Surrogate-model predictions for possibly hypothetical materials (not simulated directly):

## Ra₂BaPuO₆ [Fm3̄m]
ML-r2SCAN+U results
magnetization: 0.121 T